Surrogate-model predictions

Ta at a site normally held by Hf and the Co interstitial side by side in monoclinic HfO2 was studied in ML-estimated HSE06 (remark: shallow levels aren't counted), where its location of ε(+2/+1) above the valence band edge equals 3.8 eV. An extra, interstitial Na atom beside N substituting for C in 3C-SiC in F-43m was studied in ML-predicted HSE06 (remark: shallow levels aren't counted), where its +2/0 level, VBM-referenced equals 2.05 eV. Within estimated HSE06, Li substituting for Ga paired with a single Sc atom replacing Ga at nearest-neighbour distance in beta-Ga2O3 (remark: shallow levels aren't counted) is found to have a 0/-1 ionization level above the VBM of 1.37 eV. Within surrogate HSE06, a single N atom replacing Ge as a nearest neighbour of a vacancy left by a missing Ge atom in SiGe, ordered as zinc blende (the real alloy is random) (remark: shallow levels aren't counted) is found to have a +1/0 level, VBM-referenced of 0.04 eV.